| Compound | Space group | Method | Remark | Top optical phonon [cm⁻¹] |
|---|---|---|---|---|
| titanium nickel germanide (TiNiGe) | F-43m, no. 216 | ML-r2SCAN meta-GGA | without LO-TO splitting | 280 |
| cobalt nickel sulfide (CoNi2S4) | C2/m, no. 12 | ML-r2SCAN meta-GGA | without LO-TO splitting | 361 |
| manganese ruthenium oxide (Mn2RuO6) | C2/m, no. 12 | ML-r²SCAN+U+rVV10 | without LO-TO splitting | 681 |
| lithium aluminum osmium oxide (Li4AlOsO6) | C2, no. 5 | ML-r2SCAN meta-GGA | without LO-TO splitting | 734 |
| Sc2FeSbO7 | Imma, no. 74 | ML-r²SCAN+U | without LO-TO splitting | 801 |
| vanadium molybdenum sulfide (V4MoS8) | P63/mmc, no. 194 | ML-r2SCAN meta-GGA | without LO-TO splitting | 444 |
| BaCaSn | Pnma | ML-r2SCAN meta-GGA | without LO-TO splitting | 174 |
| Ca22Bi4Te3As8 | C2/m, no. 12 | ML-r²SCAN+rVV10 | without LO-TO splitting | 255 |
| Ga2Si2O7 | C2/m, no. 12 | ML-PBE0 | without LO-TO splitting | 1178 |
| TmIn4Ni2AgTe10 | I-4, no. 82 | ML-r²SCAN+rVV10 | without LO-TO splitting | 206 |
| Sc2WO6 | P42/mnm | ML-r2SCAN meta-GGA | without LO-TO splitting | 858 |
| Mg2Sr2P2O | I4/mmm, no. 139 | ML-r²SCAN+rVV10 | without LO-TO splitting | 440 |